compound; theory; remark; work of separation (WoS) [J/m2]
Ti (0001)/CuGaSe2 (110); ML-r2SCAN+rVV10; this method failed a lab check; 2.7